Neural-network predictions

We ran ML-r2SCAN with HSE06's shift on a-Te0.64Hf0.36OxNy (N/(N+O) = 0.66) (remark: a learned potential made the glass; this method failed a lab check) and found that its estimated Tauc bandgap Eg is 2.45 eV.
When the SrTiO3/PbTixGe1−xO3 (x = 0.5) heterojunction on a (001) LaScO3 substrate is calculated with an ML model of a dielectric-dependent hybrid with spin–orbit coupling (remark: this method failed a lab check), the ΔEc (second layer relative to the first layer) is 0.35 eV.
When the In0.9375Ga0.0625As0.9375Sb0.0625/MgTe heterojunction on a (001) InAs substrate is calculated with ML-HSE06 with spin–orbit coupling (remark: this method failed a lab check), the ΔEc (second layer relative to the first layer) is 1.72 eV.
When Mn2O5Rb in Pbam is calculated with ML-r2SCAN+U, the shear modulus is 44.7 GPa.